| crystal | symmetry | case | theory | remark | result |
|---|---|---|---|---|---|
| non-crystalline CoWSrP (atomic ratio Co:W:Sr:P = 61:22:4:13) | - | - | ML-DFT-r2SCAN | a learned potential made the glass | density 10.88 g cm⁻³ |
| PbGa3Ti5O14(AsO4) | P1 | - | ML-G0W0 with spin-orbit coupling | - | predicted band gap 4.41 eV |
| Li2CdSiTe2S2 | P-1 | - | ML-DFT-r2SCAN | - | ε_∞ 5.35 |
| Fe2Ti5Pd | I4/mmm | - | ML-DFT-r2SCAN | - | compression modulus 137 GPa |
| NaTl3Be2Cl8 (sodium thallium beryllium chloride) | P-1 | - | ML-r2SCAN+rVV10 | - | electron band mass 0.87 m_e |
| Ni4Pd | R-3m | Ni and Pd on each other's sites, charge: 0 | ML-DFT-r2SCAN | - | formation energy of a close antisite pair -0.03 eV |
| amorphous Mo oxynitride with 56% N | - | - | ML-r2SCAN with HSE06's shift | a learned potential made the glass; this method failed a lab check | predicted Tauc-plot optical bandgap 2.76 eV |
| C22H32CdN12O10 | Pm | - | ML-r2SCAN+rVV10 | - | electron band mass 9.9 m_e |
| MoOsNi2 intermetallic | Cmcm | (001) surface plane | ML-RPBE | - | adsorption energy of atomic oxygen at the GGA-RPBE level -0.57 eV |
| CsGaAgGeSbSe5 | P-1 | - | ML-DFT-r2SCAN | - | average linear thermal expansion coefficient at 300 K 20.0 ppm/°C |
| GeNbO2 | R-3m | neutral Ge vacancy, Ge-rich | ML-r2SCAN+U | - | E_form 0.19 eV |
| Zr in Rh at 600 K | - | - | ML-DFT-r2SCAN | - | ΔG_seg (bulk → GB) -0.56 eV |
| KAuS (potassium gold sulfide) | I4/mmm | - | ML-r2SCAN+rVV10 | - | shear modulus 9.9 GPa |
| Zn4TeO7 | F-43m | (110) surface | ML-DFT-r2SCAN | - | ionization energy 6.93 eV |
| Ca3Ga2N4 (calcium gallium nitride) | C2/c | gallium on the calcium site (GaCa) | ML-DD-RSH-CAM | further charges may be stable | transition level ε(0/-) measured from the VBM 2.59 eV |
| BiNbTe3 (bismuth niobium telluride) | P-31m | (10-12) surface plane, from the bulk band edges | ML-DFT-HSE06 | - | ionization energy 4.90 eV |